formula & theory & remark & unrelaxed work of separation [J/m²] \\
\hline
interface between Al$_{3}$Zn and amorphous ZrO$_{2}$ & ML-r2SCAN & a learned potential made the glass & 2.0 \\
interface between Al$_{3}$Pd and amorphous SiO$_{2}$ & ML-r2SCAN & a learned potential made the glass & 0.7 \\
interface between crystalline Ti$_{3}$Nb and amorphous ZrO$_{2}$ & ML-r2SCAN & a learned potential made the glass & 4.7 \\
interface between Co$_{3}$Ni and amorphous HfO$_{2}$, with 2 interfacial O atoms per nm² & ML-r2SCAN & a learned potential made the glass & 2.3 \\
interface between crystalline NbZrN$_{2}$ and amorphous HfO$_{2}$ & ML-r2SCAN & a learned potential made the glass & 2.1 \\
interface between OsTi and amorphous Al$_{2}$O$_{3}$ & ML-r2SCAN & a learned potential made the glass & 3.0 \\
interface between crystalline Ta$_{3}$ZrC$_{4}$ and amorphous ZrO$_{2}$ & ML-r2SCAN & a learned potential made the glass & 2.1 \\
interface between crystalline Hf$_{3}$V and amorphous HfO$_{2}$, with 4.5 interfacial O atoms per nm² & ML-r2SCAN & a learned potential made the glass & 3.5 \\
interface between crystalline MoTi and amorphous HfSiO$_{4}$ & ML-r2SCAN & a learned potential made the glass & 2.8 \\
interface between Cd$_{3}$Au and amorphous HfO$_{2}$ & ML-r2SCAN & a learned potential made the glass & 0.6 \\
interface between La$_{3}$W and amorphous ZrO$_{2}$ & ML-r2SCAN & a learned potential made the glass & 3.6 \\
interface between Zr$_{3}$Ag and amorphous ZrO$_{2}$, with 4.5 interfacial O atoms per nm² & ML-r2SCAN & a learned potential made the glass & 3.9 \\
interface between crystalline MoRe and amorphous Al$_{2}$O$_{3}$ & ML-r2SCAN & a learned potential made the glass & 2.4 \\
interface between Mn$_{3}$Sr and amorphous ZrO$_{2}$ & ML-r2SCAN & a learned potential made the glass & 2.6 \\
interface between PtSn and amorphous HfO$_{2}$ & ML-r2SCAN & a learned potential made the glass & 0.6 \\
interface between Os$_{3}$Ir and amorphous Al$_{2}$O$_{3}$ & ML-r2SCAN & a learned potential made the glass & 1.7 \\
crystalline Si3Ru on amorphous HfO2 with 4.5 O/nm² between them & ML-r2SCAN & a learned potential made the glass & 3.0 \\
interface between Cr$_{3}$Ag and amorphous HfO$_{2}$ & ML-r2SCAN & a learned potential made the glass & 1.2 \\
interface between Pt$_{3}$Rh and amorphous Al$_{2}$O$_{3}$, with 7 interfacial O atoms per nm² & ML-r2SCAN & a learned potential made the glass & 1.5 \\
interface between crystalline VAlC$_{2}$ and amorphous ZrO$_{2}$, with 4.5 interfacial O atoms per nm² & ML-r2SCAN & a learned potential made the glass & 3.9 \\
crystalline TaAuC2 on amorphous HfO2 & ML-r2SCAN & a learned potential made the glass & 1.5 \\
interface between AuMo and amorphous HfO$_{2}$ & ML-r2SCAN & a learned potential made the glass & 1.2 \\
interface between crystalline PtZrN$_{2}$ and amorphous ZrO$_{2}$ & ML-r2SCAN & a learned potential made the glass & 2.4 \\
interface between crystalline TaC and amorphous HfO$_{2}$, with 2 interfacial O atoms per nm² & ML-r2SCAN & a learned potential made the glass & 3.9 \\
interface between Al$_{3}$Pd and amorphous HfO$_{2}$ & ML-r2SCAN & a learned potential made the glass & 2.0 \\
interface between MgNi and amorphous ZrO$_{2}$ & ML-r2SCAN & a learned potential made the glass & 2.1 \\
Re3Zr on amorphous ZrO2 with 4.5 O/nm² between them & ML-r2SCAN & a learned potential made the glass & 3.9 \\
interface between Mo$_{3}$Re and amorphous ZrO$_{2}$ & ML-r2SCAN & a learned potential made the glass & 3.0 \\
interface between crystalline Cu$_{3}$Pd and amorphous Al$_{2}$O$_{3}$, with 7 interfacial O atoms per nm² & ML-r2SCAN & a learned potential made the glass & 2.2 \\
interface between Ti$_{3}$Y and amorphous HfO$_{2}$ & ML-r2SCAN & a learned potential made the glass & 4.0 \\
interface between TaPd and amorphous ZrO$_{2}$ & ML-r2SCAN & a learned potential made the glass & 2.6 \\
interface between Sb$_{3}$Ti and amorphous HfO$_{2}$ & ML-r2SCAN & a learned potential made the glass & 0.8 \\